Estimates for ideal, clean interfaces

estimated r2SCAN+rVV10 gives a NdZn (111)/Fe3C (010) junction a work of separation W_sep of 3.15 J/m².
estimated r2SCAN+rVV10 gives an AuSn (10-10)/LaZn (100) junction a work of separation W_sep of 2.39 J/m².
estimated r2SCAN+rVV10 gives a TiO2 (112) (I41/amd)/Rb2S (110) junction a work of separation W_sep of 0.61 J/m².
estimated r2SCAN+rVV10 gives a HfSi2 (010)/Mg (0001) junction a work of separation W_sep of 1.98 J/m².
estimated r2SCAN+rVV10 gives a NdPt2 (100)/LaMg (110) junction a work of separation W_sep of 2.71 J/m².
estimated r2SCAN+rVV10 predicts that a Cu (111)/FeF2 (001) junction (remark: this method failed a lab check: work of separation) has a work of separation W_sep of 1.16 J/m².
estimated r2SCAN+rVV10 gives a Pd (100)/ZnGa2Te4 (001) junction (remark: this method failed a lab check: work of separation) a work of separation W_sep of 2.14 J/m².
estimated r2SCAN+rVV10 predicts that a Ta2C (10-10)/Cu (100) junction has a work of separation W_sep of 4.3 J/m².